Compound	Symmetry	Functional	Compression modulus [GPa]
Ru₂Sn₆MgSr₆O₂₄	Pmm2	ML-r2SCAN	169
LiY2CuSe4	P2/m	ML-r2SCAN	54
Ga₂MgGeP₄	I4̄2m	ML-r2SCAN	79
MoTi2N4	Fd-3m	ML-r2SCAN	267
Er2Bi4O8Te	Cmmm	ML-r2SCAN+rVV10	68
La₆Pd₂Ag intermetallic	P3̄1m	ML-r2SCAN	37.1
Zr3Cu5ZnIn	R3m	ML-r2SCAN	130
Sc₂Rh₃Bi intermetallic	P6₃/mmc	ML-PBEsol	151